amorphous Al80Sr12Si8 oxide
functional: ML-r2SCAN+rVV10
remark: a learned potential made the glass
mean coordination of the cations: 4.74

amorphous Hf47Al23Nb22Si8 oxide
functional: ML-r2SCAN+rVV10
remark: a learned potential made the glass
mean coordination of the cations: 5.66

amorphous Sc-Hf-O-N (cation ratio Sc:Hf = 65:35, N/(N+O) = 0.4)
functional: ML-r2SCAN+rVV10
remark: a learned potential made the glass
mean coordination of the cations: 5.62

amorphous TaMgHfOx (Ta:Mg:Hf = 89:8:3)
functional: ML-r2SCAN+rVV10
remark: a learned potential made the glass
mean coordination of the cations: 5.63